Values estimated by a neural network.

We ran ML-DFT (r2SCAN) on Gd2BeSiO6 (R-3) and found that its shear modulus is 107 GPa.
We ran ML-DFT (r2SCAN) on Co5Si2WO12 (Ibam) and found that its K_0 is 149 GPa.
When BaSbAs3O8 (I-43m) is calculated with ML-r2SCAN+rVV10 (remark: without LO-TO splitting), the top zone-centre optical mode is 851 cm-1.
We ran ML-hybrid DFT (HSE06) on the Sb_Sn defect in Sr4SnP4 (P42/nmc) (remark: further charges may be stable) and found that its charge-state transition level (+/0) referenced to the VBM is 1.1 eV.
We ran ML-r2SCAN+rVV10 with HSE06 band edges on the Y_Sc defect in YSc2In3S6 (C2/m) (in the growth that favours it most) (remark: further charges may be stable) and found that its formation energy with the Fermi level at midgap is 0.0 eV.
When the Zn–Si antisite pair in Zn2GeSiP4 (I-4) (charge: 0) is calculated with ML-DFT (r2SCAN), the energy cost of swapping two nearby atoms is 0.9 eV.
When the N_O defect in Ca2Al2Hf2O9 (Pbcn) is calculated with ML-r2SCAN with HSE06 band edges (remark: further charges may be stable), the charge-state transition level (0/-) referenced to the VBM is 2.5 eV.
We ran ML-DFT (r2SCAN) on Ga–Ge–Si–Te glass (34 at.% Ga, 20 at.% Ge, 4 at.% Si and 42 at.% Te) (remark: a learned potential made the glass) and found that its static relative permittivity is 18.
We ran ML-r2SCAN+rVV10 on P4/mmm TiAl(110) on P-3m1 Ti2O(0001) (remark: this method failed a lab check) and found that its work of separation is 3.9 J m⁻².
We ran ML-r2SCAN+U+rVV10 on TiV2O6 (I4/mmm) and found that its conduction-band effective mass is 1.2 m_e.
When CsNdHgTeSe2 (P41) is calculated with ML-HSE06 with spin-orbit coupling where it matters, over all directions, the conduction-band effective mass is 0.3 m_e.
When the (100) surface of Y2MgS4 (Pnma) is calculated with ML-DFT (r2SCAN), the ionization potential is 6.5 eV.